Approximate values from a learned model for known or invented materials

| Compound | Space group | System | Method | γ_surf [J/m^2] |
|---|---|---|---|---|
| ordered Zr0.75Ti0.25Se2 (10-14) | R-3m, No. 166 | - | ML-r2SCAN+rVV10 | 0.45 |
| HfTiZnN | Cmcm | (130) surface | ML-DFT-PBEsol | 1.92 |